Estimated by a model fitted to DFT

ML-estimated r²SCAN+rVV10 gives K3Sb (0001) [P6_3/mmc] deposited on InN (0001)A [P6_3mc] a work of separation of 1.04 J/m².

ML-estimated r²SCAN+rVV10 gives Pm-3m TiRe(110) on Cmcm TaB(010) a work of separation of 6.23 J/m².

ML-estimated r²SCAN+rVV10 predicts that TaB2 (10-12) [P6/mmm] deposited on InP (110) [F-43m] (remark: this method failed a lab check: work of separation) has a work of separation of 2.08 J/m².

ML-estimated r²SCAN+rVV10 gives TbHg (100) [Pm-3m] deposited on GeAsSe (001) [Pnna] (remark: this method failed a lab check: work of separation) a work of separation of 2.78 J/m².

ML-estimated r²SCAN+rVV10 gives CdO (100) [Fm-3m] deposited on AlAs (110) [F-43m] a work of separation of 1.43 J/m².

ML-estimated r²SCAN+rVV10 predicts that fluorite-structured CeO2 (111) with a Hf (0001) overlayer (remark: this method failed a lab check: a work of adhesion's change between two substrates) has a work of separation of 3.42 J/m².

ML-estimated r²SCAN+rVV10 gives IrO2 (100) [P4_2/mnm] deposited on MgCu2 (111) [Fd-3m] a work of separation of 4.37 J/m².

ML-estimated r²SCAN+rVV10 predicts that LiTl (110) [Pm-3m] deposited on CdSe (110) [F-43m] (remark: this method failed a lab check: work of separation) has a work of separation of 0.88 J/m².